Surrogate-model predictions

Formula & Symmetry & Case & Functional & Remark & Result \\
\hline
monoclinic ZrO2 & - & one Sr atom in place of a host Zr atom immediately neighbouring Ta at a site normally held by Zr & surrogate HSE06 & - & energy released by the reaction Sr_Zr(-2) + Ta_Zr(+1) → Sr_Zr–Ta_Zr(-1) 0.51 eV \\
β-Si3N4 & - & As on N's site next to interstitial Cr & surrogate HSE06 & shallow levels aren't counted & thermodynamic +3/+2 level above the valence band 0.4 eV \\
wurtzite AlN & - & As_N substitution paired with substitutional Hf on the Al sublattice & ML-estimated HSE06 & - & binding energy (positive if they attract) (between neutral defects) 0.42 eV \\
polar orthorhombic HfO2 & Pca21 & complex of Ti occupying one Hf site and Fe at a site normally held by Hf at nearest-neighbour separation & ML-predicted HSE06 & - & binding energy (positive if they attract) (Fe_Hf(-1) + Ti_Hf(0) → Fe_Hf–Ti_Hf(-1)) 0.1 eV \\
diamond cubic Si & - & defect pair of the vanadium interstitial and the manganese interstitial & ML-DFT-HSE06 & - & binding energy (positive if they attract) (Mn_i(0) + vanadium_i(+1) → Mn_i–vanadium_i(+1)) 1.11 eV \\
quartz (SiO2) & P3221 & nearest-neighbor pair of substitutional Sn on the Si sublattice and Na replacing a Si atom & ML-predicted HSE06 & - & binding energy (attraction positive) for Na_Si(-2) + Sn_Si(0) → Na_Si–Sn_Si(-2) 0.45 eV \\
4H-SiC & - & substitutional aluminum on the silicon sublattice paired with a N_i interstitial & surrogate HSE06 & shallow levels aren't counted & ε(0/-1) referenced to the valence band edge 1.71 eV \\
cubic diamond (C) & - & B on C's site next to interstitial Be & ML-predicted HSE06 & - & binding energy (attraction positive) for B_C(-1) + Be_i(+1) + h⁺ → B_C–Be_i(+1) 1.59 eV \\
wurtzite GaN & - & K substituting for Ga next to a Mn_i interstitial & estimated HSE06 & - & binding energy (positive if they attract) (between neutral defects) 4.28 eV \\
Al2O3 & - & Cu atom at an interstitial site in the +2 charge state, θ-phase & ML-r2SCAN & - & migration energy 0.29 eV \\
zinc-blende GaP & - & interstitial H in the first coordination shell of the Cl_i defect & ML-HSE06 & - & energy gain upon Cl_i(-1) + H_i(-1) → Cl_i–H_i(-2) 0.06 eV \\
orthorhombic Si2N2O & - & Be_i-C_i complex & estimated HSE06 & shallow levels aren't counted & (+1/0) level measured from the valence band maximum 2.79 eV \\